Estimates for ideal, clean interfaces

Mn5Si3-type Ti₅Si₃(101̄0) on top of cubic KCl(110)
functional: ML-estimated r2SCAN+rVV10
remark: this method failed a lab check: work of separation
work of interfacial separation: 0.7 J/m2

P63/mcm Nb5N6(0001) on I4/mmm In(101)
functional: ML-estimated r2SCAN+rVV10
work of interfacial separation: 1.8 J/m2

cubic Ti₂C(100) on top of tetragonal Ba₂PbO₄(001)
functional: ML-estimated r2SCAN+rVV10
remark: this method failed a lab check: work of separation
work of interfacial separation: 3.8 J/m2

cubic Laves phase MgCu₂(100) on top of tetragonal Hf₃Si₂(110)
functional: ML-estimated r2SCAN+rVV10
work of interfacial separation: 3.3 J/m2